Machine-learning estimates, not calculations

ML-predicted HSE06 run on α-quartz SiO2, Ge substituting for Si next to one Se atom in place of a host O atom (remark: shallow levels aren't counted) finished: distance of the +3/+2 level below the conduction band = 7.51 eV
surrogate HSE06 run on 4H-SiC, complex of chlorine on the silicon site and phosphorus on the carbon site (remark: shallow levels aren't counted) finished: +1/0 level below the conduction band minimum = 1.19 eV
ML-predicted HSE06 run on HfZrO4 (Pc), Sr-on-Hf substitution and the Zn_Zr substitutional defect side by side, an ordered alloy (remark: shallow levels aren't counted) finished: depth of the +1/0 level below the CBM = 4.96 eV
ML-HSE06 run on zinc-blende GaAs (F-43m), Mo_Ga-Fe_i complex (remark: shallow levels aren't counted) finished: energy of the 0/-1 transition below the conduction band bottom = 0.18 eV
ML-HSE06 run on molybdenite (MoS2) (P63/mmc), Si on Mo's site next to interstitial F (remark: shallow levels aren't counted) finished: depth of the -2/-3 level below the CBM = 0.2 eV
estimated HSE06 run on hexagonal La2O3, nitrogen at an oxygen site paired with sodium substituting for lanthanum (remark: shallow levels aren't counted) finished: charge transition level (+1/0) below the conduction band minimum = 3.15 eV